Approximate values from a learned model for known or invented materials (not calculations):

ML-r²SCAN+rVV10 gives C$_8$H$_{10}$Cl$_2$O$_4$Pb$_2$ [#14] a K$_0$ of 23.4 GPa.

ML-r2SCAN predicts that BaGd$_2$PdO$_5$ [#2] has a shear elastic modulus of 57 GPa.

ML-HSE06 + SOC predicts that the In$_{0.8125}$Al$_{0.1875}$As$_{0.5}$Sb$_{0.5}$/GaP$_{1-x}$Sb$_x$ (x = 0.625) interface (substrate: GaSb(001)) (remark: this method failed a lab check) has a valence band offset of In$_{0.8125}$Al$_{0.1875}$As$_{0.5}$Sb$_{0.5}$ with respect to GaP$_{0.375}$Sb$_{0.625}$ of -0.15 eV.

an ML model of a learned potential predicts that amorphous Ge34Ga8Te58 has a mass per unit volume of 5.34 g cm⁻³.

ML-r²SCAN with HSE06 band edges gives the ZrIr$_3$/N-terminated diamond(001) metal-semiconductor junction (remark: this method failed a lab check) an n-type Schottky barrier of 3.33 eV.

an ML model of a dielectric-dependent hybrid + SOC gives the Ba$_x$Pb$_{1-x}$TiO$_3$ (x = 0.5)/KTaO$_3$ interface (substrate: PrScO$_3$(001)) (remark: this method failed a lab check) a conduction band offset of KTaO$_3$ with respect to Ba$_{0.5}$Pb$_{0.5}$TiO$_3$ of 0.29 eV.

ML-r²SCAN+rVV10 gives an antiperovskite Ti$_3$AlC(100)/cubic AlSb(110) junction (remark: this method failed a lab check) an ideal work of separation of 1.76 J/m2.

ML-r²SCAN, with HSE06's ε∞ gives Mg2CoTe2S [R32] a static dielectric constant of 9.6.

ML-r²SCAN, quasi-harmonic to first order predicts that LiYFe$_6$Ge$_8$Os$_6$ [#166] has a mean linear thermal expansion coefficient at room temperature from r2SCAN of 9.6 ×10⁻⁶ K⁻¹.

ML-r2SCAN gives HfSiO$_4$ with a crystalline Si overlayer (remark: a learned potential made the glass) a work of separation W$_{sep}$ without relaxation of 1.47 J/m2.

ML-r²SCAN+rVV10 gives LaAgZnAs2 [P3m1] an E$_{form}$ of -0.79 eV per atom.

ML-r²SCAN with HSE06 band edges predicts that Pt on Zn's site in Cu2ZnSiSe4 [Pmn21] (remark: further charges may be stable) has a (1+/0) level relative to the valence band maximum of 0.13 eV.